ML-r2SCAN+U and HSE06 gives MnAl₂As₂P₆O₂₄ [R3̄] a static dielectric constant κ of 7.1.